ML-r2SCAN predicts that a dilute Al solute in Ta (Im-3m) has an impurity solution energy relative to its pure element of -0.41 eV. ML-HSE06 with spin–orbit coupling predicts that the Mg0.375Cd0.625Te/Hg0.375Mg0.625S0.0625Te0.9375 heterojunction on InSb(110) (remark: this method failed a lab check) has a conduction band offset of Hg0.375Mg0.625S0.0625Te0.9375 with respect to Cd0.625Mg0.375Te of -0.42 eV. ML-HSE06 predicts that LaMgAl3C2N2 (C2/m) has an estimated VBM–CBM gap of 1.34 eV. ML-r2SCAN predicts that amorphous Ta48Ti26Pd26 oxide (remark: a learned potential made the glass) has a dielectric constant κ (static) of 21.0. ML-r2SCAN and r2SCAN+rVV10 predicts that Sn2SiSe4 (P2_12_12_1, no. 19) has an ε_s of 23.1. ML-r2SCAN gives an In5Bi3O12(100) slab (C2/m, no. 12) (from the bulk band edges) an ionization potential of 5.66 eV. ML-r2SCAN with HSE06 band edges gives Al on Sn's site in MgSnN2 (Pna21) (remark: further charges may be stable) an acceptor ionization energy (0/-1) of 0.63 eV. ML-r2SCAN+rVV10 predicts that amorphous Zr54Ta38Ba8 oxide (remark: a learned potential made the glass) has an elastic modulus of 108 GPa. ML-r2SCAN+rVV10 gives sodium tetrathiotantalate (P-42_1c, no. 114) a formation enthalpy of -1.30 eV atom⁻¹. ML-HSE06 predicts that an In_Mg center in magnesium orthogermanate (Imma, no. 74) (remark: further charges may be stable) has a (+1/0) thermodynamic transition level above the valence band edge of 4.82 eV. ML-r2SCAN gives Rh4LaBa (F-43m, no. 216) a plasma frequency of 4.08 eV. ML-r2SCAN gives Ga10Y6As3 (Pmm2, no. 25) a formation enthalpy of -0.85 eV atom⁻¹. ML-r2SCAN+rVV10 with HSE06 band edges predicts that the Mo(110)/4H-structured SiC(11−20) interface has a Φ_Bn of 1.40 eV. ML-HSE06 with spin-orbit coupling gives Bi12As2P4Se9 (I4/mcm, no. 140) an estimated VBM–CBM gap of 0.00 eV. ML-RPBE gives a SnHfMg2(102) slab (P4/mmm, no. 123) an E_ad of N using RPBE of -1.99 eV. ML-r2SCAN+rVV10 gives the Ru(0001)/N-ended Ta2N(−12−11) interface (remark: this method failed a lab check) an interfacial cleavage energy of 4.18 J/m^2.